triclinic ZrHf5Ba2Sr4O18 in P1, No. 1
functional: ML-r2SCAN meta-GGA
ε(0): 37.0